Estimated by a model fitted to DFT

Calculations on Cu on Hf's site next to interstitial N in monoclinic HfO2 (P21/c) with ML-estimated HSE06 yield an association energy (positive means attraction) for Cu_Hf (q = -2) + N_i (q = +1) -> (Cu_Hf-N_i) (q = -1) of 2.23 eV.

Calculations on an arsenic dopant on a carbon site next to a titanium dopant on a silicon site in 4H-SiC (P63mc) with ML-HSE06 yield an association energy (positive means attraction) for As_C (q = +1) + Ti_Si (q = -1) -> (As_C-Ti_Si) (q = 0) of 1.14 eV.

With ML-HSE06, we obtain for a germanium dopant on an aluminum site next to a molybdenum dopant on an aluminum site in AlN an association energy (positive means attraction) for EF at the CBM of 0.49 eV.

Calculations on a tungsten dopant on a gallium site next to interstitial beryllium in GaAs with ML-HSE06 (remark: shallow levels aren't counted) yield a (+/0) charge transition level above the VBM of 1.05 eV.

With ML-predicted HSE06, we obtain for a calcium dopant on an aluminum site next to a fluorine dopant on an oxygen site in alpha-Al2O3 an association energy (positive means attraction) for Ca_Al (q = 0) + F_O (q = +1) -> (Ca_Al-F_O) (q = +1) of 0.63 eV.

Calculations on a molybdenum dopant on a gallium site next to interstitial hydrogen in monoclinic Ga2O3 with ML-HSE06 yield an association energy (positive means attraction) for neutral pair from neutral constituents of 0.1 eV.

With ML-predicted HSE06, we obtain for a carbon dopant on a hafnium site next to a sulfur dopant on an oxygen site in HfZrO4 (Pc) (atomically ordered alloy) an association energy (positive means attraction) for C_Hf (q = -4) + S_O (q = -1) -> (C_Hf-S_O) (q = -5) of 1.97 eV.

With surrogate HSE06, we obtain for Ta on Zr's site next to interstitial Be in monoclinic ZrO2 (P21/c) an association energy (positive means attraction) for Ta_Zr (q = 0) + Be_i (q = 0) -> (Ta_Zr-Be_i) (q = 0) of 0.3 eV.

With surrogate HSE06, we obtain for a sulfur substitutional next to interstitial nitrogen in Ge an association energy (positive means attraction) for neutral pair from neutral constituents of 1.42 eV.

With ML-predicted r2SCAN, we obtain for Sb_i migration in Si (singly negative) a migration barrier of 0.86 eV.

With ML-estimated HSE06, we obtain for a silicon substitutional next to a tin substitutional in diamond (C) (remark: shallow levels aren't counted) a (+/0) charge transition level above the VBM of 1.18 eV.

With ML-predicted HSE06, we obtain for oxygen-vacancy-assisted migration of oxygen-site arsenic in MgO (singly positive) a migration barrier of 3.16 eV.

Calculations on Se on O's site next to a vacancy of Si in α-quartz SiO2 (P3221) with ML-estimated HSE06 yield an association energy (positive means attraction) for Se_O (q = 0) + V_Si (q = -4) -> (Se_O-V_Si) (q = -4) of 1.77 eV.

With surrogate HSE06, we obtain for a fluorine dopant on a nitrogen site next to a selenium dopant on a nitrogen site in GaN an association energy (positive means attraction) for neutral pair from neutral constituents of 0.71 eV.

Calculations on O on N's site next to interstitial Na in beta-Si3N4 (P63/m) with ML-HSE06 yield an association energy (positive means attraction) for EF at the VBM of -0.89 eV.

With ML-HSE06, we obtain for a magnesium dopant on a zinc site next to a silicon dopant on a zinc site in zinc-blende ZnS (F-43m) an association energy (positive means attraction) for Mg_Zn (q = 0) + Si_Zn (q = +2) -> (Mg_Zn-Si_Zn) (q = +2) of 0.11 eV.

With ML-predicted r2SCAN, we obtain for Re_i migration in bulk 2H-MoS2 (singly negative) a migration barrier of 1.44 eV.

Calculations on a bromine dopant on an oxygen site next to a cadmium dopant on a zinc site in InGaZnO4 (P2/m) (atomically ordered alloy) with ML-predicted HSE06 (remark: shallow levels aren't counted) yield a (2+/+) charge transition level above the VBM of 0.13 eV.

With estimated HSE06, we obtain for a carbon dopant on a titanium site next to a silicon dopant on a titanium site in rutile TiO2 an association energy (positive means attraction) for C_Ti (q = -2) + Si_Ti (q = 0) -> (C_Ti-Si_Ti) (q = -2) of 0.29 eV.

With ML-estimated HSE06, we obtain for Hf on Zr's site next to interstitial Cr in ZrSiO4 (I41/amd) an association energy (positive means attraction) for EF at midgap of 0.17 eV.